Surrogate-model predictions

formula; functional; remark; ideal work of separation [J m⁻²]
Fm-3m Ag(111) on Fd-3m MgCu2(111); ML-predicted r2SCAN+rVV10; -; 2.7
orthorhombic PtSi(100)/zircon-type CaCrO4(110) interface; ML-predicted r2SCAN+rVV10; this method failed a lab check: work of separation; 1.22